compound; symmetry; system; functional; result
tetragonal Ni5S2(100) surface; P4/nmm, tetragonal; -; an ML model of the study of adsorption in HSE06+D4 (starting from r2SCAN's structures); adsorption energy of H by HSE06+D4 -0.73 eV
orthorhombic InN2Sc2(011) surface; Immm, orthorhombic; -; ML-r2SCAN; adsorption energy of F by r2SCAN -2.18 eV
Pt2CoRu3P4; P-4m2; (001) surface; ML-r2SCAN; adsorption energy of CO by r2SCAN -1.35 eV
tetragonal Ca4Mn(001) surface; I4/m, tetragonal; -; ML-r2SCAN; adsorption energy of O by r2SCAN -3.00 eV
Mo2CoC; P63/mmc; (10-10) surface; ML-RPBE; adsorption energy of CO by RPBE -1.72 eV
rhombohedral Hf2MnV3(10-11) surface; R-3m, rhombohedral; -; ML-RPBE; adsorption energy of N by RPBE -2.62 eV
Pt20Te7; R-3; (01-12) surface; ML-RPBE; adsorption energy of H by RPBE -0.37 eV
LaTaO4; P2/c; (010) surface; ML-RPBE; adsorption energy of H by RPBE 1.65 eV
orthorhombic Ge3Mg3Ni2(130) surface; Cmcm, orthorhombic; -; ML-RPBE; adsorption energy of N by RPBE 0.28 eV
hexagonal PSb3Zr5(11-20) surface; P6_3/mcm, hexagonal; -; ML-RPBE; adsorption energy of S by RPBE -2.73 eV
cubic CaTe4Zn3(100) surface; P-43m, cubic; -; ML-r2SCAN; adsorption energy of N by r2SCAN 1.87 eV
Al2CuO4 spinel(100) surface; -; -; an ML model of the study of adsorption in HSE06+D4 (starting from r2SCAN's structures); adsorption energy of Cl by HSE06+D4 -0.29 eV
Sr8Mg9Si6Ni2Ag6; I-42d; (110) surface; an ML model of the study of adsorption in HSE06 (starting from r2SCAN+rVV10's structures); adsorption energy of CO by HSE06 -1.55 eV
TiTaN2; R-3m; (10-14) surface; ML-r2SCAN; adsorption energy of H by r2SCAN -0.46 eV
hexagonal CrN(10-10) surface; P-6m2, hexagonal; -; an ML model of the study of adsorption in HSE06 (starting from r2SCAN's structures); adsorption energy of CO by HSE06 -1.45 eV
Pd6Au5Bi; Immm; (123) surface; ML-RPBE; adsorption energy of H by RPBE -0.22 eV